CsNbGa₂O₆ [#4] by ML-r²SCAN (remark: without LO-TO splitting) → highest phonon wavenumber at q = 0 (without LO–TO splitting) 900 1/cm
Ca₂Nd₆Tm₂In₂O₁₇ [#46], Li incorporated on the Ca sublattice (Li_{Ca}) by ML-DD-RSH-CAM (remark: further charges may be stable; 4f levels left out) → (0/−1) acceptor level above the valence band 1.75 eV
NaPuSeS [#160] by ML-r²SCAN → electron effective mass 10.2 m₀
Nd₃NS₃ [#62] by ML-r²SCAN → low-frequency dielectric constant 18.5